ML estimates for possibly hypothetical materials (not simulated directly):

When SrO-terminated SrTiO3(001) covered by Li(110) is calculated with ML-r²SCAN+rVV10 with HSE06 band edges, the electron barrier is 0.1 eV.